Machine-learning estimates, not calculations

Compound  Functional  Remark  W_sep [J m⁻²]
hexagonal ZrNi₃(0001)/trigonal CaMg₂As₂(0001) interface  ML-estimated r2SCAN+rVV10  this method failed a lab check: work of separation  1.75
cubic LiZn(111)/rhombohedral Ga₂O₃(0001) interface  ML-estimated r2SCAN+rVV10  this method failed a lab check: work of separation  2.11